{"compound": "MgHgS2", "space_group": "P-4m2", "method": "ML-r²SCAN+rVV10 and r²SCAN", "strongest infrared line's intensity [km/mol]": 632}
{"compound": "BaSr2AlO4F", "space_group": "No. 140", "system": "neutral vacant aluminum site (VAl), Al-rich", "method": "ML-r²SCAN", "unrelaxed formation energy [eV]": 12.8}
{"compound": "Cs15Au16", "space_group": "No. 2", "method": "ML-r²SCAN", "reflectance (450 nm) [%]": 23.6}
{"compound": "Ti3MnPd4Co4AlSi3", "space_group": "No. 160", "method": "ML-r²SCAN", "size of the spin polarisation at Fermi level [%]": 45.9}
{"compound": "Y4ScTa5", "space_group": "No. 123", "method": "ML-r²SCAN", "daylight through a 10 nm film [%]": 29.4}
{"compound": "ZrSe3", "space_group": "No. 63", "method": "ML-r²SCAN+rVV10 and r²SCAN", "highest polar longitudinal frequency [cm-1]": 307}
{"compound": "Al6Te2CN3", "space_group": "No. 194", "method": "ML-r²SCAN", "states at Fermi level with spin-orbit coupling [per eV per atom]": 0.156}
{"compound": "BaMgSb", "space_group": "No. 109", "method": "ML-r²SCAN+rVV10", "elastic constant (C33) [GPa]": 66}
{"compound": "ZrTi3Ir32", "space_group": "I4/mmm", "method": "ML-r²SCAN+rVV10", "density [g/cm³]": 19.5}
{"compound": "FrUO3Cl", "space_group": "No. 11", "method": "ML-r²SCAN with spin–orbit coupling", "r2SCAN gap with the coupling [eV]": 1.77}
{"compound": "SbTm3S6", "space_group": "P21/m", "method": "ML-HSE", "electronic polarisability [Å³ per formula unit]": 37.9}
{"compound": "Hf5Sn11", "space_group": "No. 99", "method": "ML-r²SCAN", "absorption of a small sphere in water (700 to 1350 nm) [μm²/μm³]": 3.69}
{"compound": "Ta6W5Sn2", "space_group": "I4/mmm", "method": "ML-r²SCAN", "reflectance (633 nm) [%]": 55.7}
{"compound": "CaMgPt2Ga2", "space_group": "No. 164", "method": "ML-r²SCAN", "wavelength (dip in reflectance) [nm]": 426}
{"compound": "Na3CuNb4O12", "space_group": "No. 148", "system": "(01-12) surface plane", "method": "ML-r²SCAN", "tensile surface stress averaged over directions [N/m]": -0.06}
{"compound": "cubic NiMnSb(110) covered by cubic ScAl3(110)", "method": "ML-r²SCAN+rVV10", "contact potential [eV]": -0.64}